Estimates, from a fitted model

# ML-estimated θ_D [K]; ML-estimated highest phonon frequency [cm⁻¹]; ML-estimated volume per atom [Å³]; ML-estimated bulk modulus [GPa]
V1.34Ru0.66: 491 320 13.48 230
Ta$_{0.96}$Zr$_{0.04}$: 261 201 18.29 200
Na$_2$Ga$_{29}$: 261 250 19.59 54
Ti$_{0.6}$Sn$_{0.4}$O$_2$: 664 812 11.00 210
ErZnSi: 352 342 19.20 90
Os$_{0.95}$Ru$_{0.05}$: 473 229 14.00 400
LaPt$_4$Si$_{0.6}$Ge$_{11.4}$: 215 285 18.65 120
SrAl$_9$Fe$_2$: 449 394 17.40 80